# ML estimates for materials that may not exist (not simulated directly)

1. amorphous Zr44Ti41Nb15 oxide: ML-r2SCAN with HSE06's shift (remark: a learned potential made the glass; this method failed a lab check) estimated Tauc gap energy E<sub>T</sub> 4.21 eV